crystal & space group & theory & reflectivity for light of wavelength 450 nm [%] \\
\hline
CuAlSn2 & Cmce & ML-r²SCAN & 75.8 \\
Ag2Au2In & C2/c & ML-r²SCAN & 65.8 \\
La3AsS2 & C2/m & ML-r2SCAN+rVV10 & 23.6 \\
ScNiIn4 & Cmcm & ML-r²SCAN & 60.2 \\